## ZrCd2Fe4Cu2Br4O8 (P-1)
ML-r2SCAN+rVV10 results
electron band mass: 0.5 m_e

## cubic lead(II) sulfide (Fm-3m, No. 225), Pb vacancy migration, ion charge: 2, path: the easiest
ML-r2SCAN+rVV10 on a learned potential's paths results
diffusion barrier: 1.7 eV

## trigonal Ra₅Nb₄O₁₅ (P-3m1, No. 164), carriers: electrons
ML-HSE06 with spin-orbit coupling where it matters, over all directions results
electron band mass: 1.4 m_e

## rhombohedral UCrO₆ (R3m, No. 160)
ML-DD-RSH-CAM with spin-orbit coupling results
predicted VBM–CBM gap: 5.1 eV